Estimates only: a machine-learned model predicted what each named method would give, and no value below is a calculation or measurement. Some random noise has been added.

For reference, the ML-estimated HSE06 pairing energy (isolated neutral defects minus neutral pair, positive if bound) for polar orthorhombic HfO2 with Si substituting for O sitting right next to the Li_Hf substitutional defect is about 6.1 eV.
The ML-estimated r2SCAN+rVV10 prediction for the separation energy per unit area (after relaxation, impurity kept on the side that minimizes the energy) of K(110) in contact with molybdenum disilicide-type WSi2(001) across an interface containing 10.5 atoms/nm² of Ti (remark: this method has passed no lab check, and failed one on pairs that react) is 1.11 J/m2.
The pair binding energy (neutral charge states, negative if unbound) obtained with ML-estimated HSE06 for SiGe, ordered as zinc blende (the real alloy is random) containing C at an interstitial site and one P atom in place of a host Ge atom as nearest neighbours is about 1.8 eV.
ML-estimated r2SCAN predicts the bulk-to-interface segregation energy for substitutional Ge where CuAl2 meets Si(001) (remark: an idealized interface) to be about -0.3 eV.
For the Co interstitial trapped by the Zn4V complex in Ge, the ML-estimated HSE06 interstitial binding energy (relative to the existing neutral cluster and a distant neutral interstitial, positive if bound) is 1.5 eV.
With exchange and correlation described by ML-estimated r2SCAN, the interfacial segregation energy for Cr at an interstitial site where Sc3Si5 (AlB2 type with ordered vacancies) meets Si(001) (remark: an idealized interface) is -1.62 eV.
ML-estimated HSE06 pair binding strength (energy by which the neutral pair lies below its separate neutral constituents) for a pair of adjacent defects in rutile GeO2 comprising interstitial Ru and Br occupying one O site: -0.14 eV.
For a layer of Ir(001) on a substrate of rhenium trioxide-type ReO3(110) with 2.5 atoms/nm² of Zr sandwiched between them (remark: not checked against measurements), the relaxed work of separation (impurity left on the energetically preferred surface) at the ML-estimated r2SCAN level of theory is 1.61 J/m².
The ML-estimated r2SCAN functional places the solute segregation energy (energy with the dopant at its preferred interface site less that with it in the semiconductor) for Se substituting for Ge at the Ge(111) face beneath a layer of Mo3Ge (remark: an idealized interface) at -3.8 eV.
The ML-estimated HSE06 functional places the binding energy (drop in energy from two distant neutral defects to one neutral pair) for the first-neighbour pair formed by Zn on a host lattice site and a substitutional Br atom in germanium at about 2.1 eV.
With exchange and correlation described by ML-estimated r2SCAN+rVV10, the relaxed work of separation for the Au(001)-on-CrB-type VB(111) interface carrying B at a coverage of 1.00 ML (remark: this method has passed no lab check, and failed one on pairs that react) is about 2.8 J/m².
At the ML-estimated r2SCAN level, the segregation energy for the Mg-on-Si substitution at the plane of contact between Hf2Ga (relaxed from COD 1524524) and SiGe(001) (remark: an idealized interface) is about -2.7 eV.
Method: ML-estimated r2SCAN; property: interfacial segregation energy; structure: the W interstitial at the boundary between Si(111) and a film of PdTe (remark: an idealized interface); value: -1.84 eV.
ML-estimated HSE06 binding energy (cost of moving the two defects far apart, all species neutral) for an empty O lattice site immediately neighbouring Mn occupying one In site in crystalline InGaZnO4, with Ga and Zn ordered in rows: 0.0 eV.
In the ML-estimated HSE06 description of the nearest-neighbour pair of one vanadium atom in place of a host Ge atom and an interstitial Zr atom in germanium (remark: all defects neutral), the pair binding energy is about 1.8 eV.
We report the ML-estimated r2SCAN+rVV10 relaxed work of adhesion for the Cu(111)-on-rock salt-type TiN(001) interface carrying B impurities at 2.8e14 cm⁻² (remark: this method has passed no lab check, and failed one on pairs that react) as 2.7 J/m2.
The entry for the Zn interstitial at the Si(001) face beneath a layer of ZrAg (relaxed from COD 1509569) (remark: an idealized interface) records the ML-estimated r2SCAN dopant segregation energy (best interface site relative to the semiconductor interior, negative if the interface is preferred) as -3.18 eV.
